Surrogate-model predictions

* zinc-blende ZnSe (F-43m), Al on Zn's site next to W on Zn's site: surrogate HSE06 (remark: shallow levels aren't counted) (+1/0) level relative to the valence band maximum 2.01 eV
* monoclinic HfO<sub>2</sub>, Y<sub>Hf</sub>-O<sub>i</sub> pair: estimated HSE06 (remark: shallow levels aren't counted) (+2/+1) level relative to the valence band maximum 0.24 eV
* HfZrO4 (Pc), N on O's site next to Y on Hf's site, an ordered alloy: surrogate HSE06 (remark: shallow levels aren't counted) (+2/+1) level relative to the valence band maximum 1.85 eV
* A-La<sub>2</sub>O<sub>3</sub>, Cu<sub>i</sub>-Fe<sub>i</sub> pair: estimated HSE06 (remark: shallow levels aren't counted) (+1/-1) level relative to the valence band maximum 4.5 eV
* corundum (Al<sub>2</sub>O<sub>3</sub>), Be<sub>i</sub>-Ni<sub>i</sub> pair: ML-estimated HSE06 (remark: shallow levels aren't counted) (+3/+2) level relative to the valence band maximum 3.18 eV
* Al1 N1, Be<sub>Al</sub>-N<sub>i</sub> pair: ML-HSE06 (remark: shallow levels aren't counted) (-1/-2) level relative to the valence band maximum 3.61 eV
* quartz-type GeO<sub>2</sub>, N<sub>O</sub>-Zr<sub>Ge</sub> pair: estimated HSE06 (remark: shallow levels aren't counted) (+3/+2) level relative to the valence band maximum 0.77 eV
* bixbyite Y<sub>2</sub>O<sub>3</sub>, Al<sub>Y</sub>-Mg<sub>Y</sub> pair: ML-predicted HSE06 (remark: shallow levels aren't counted) (+1/0) level relative to the valence band maximum 1.17 eV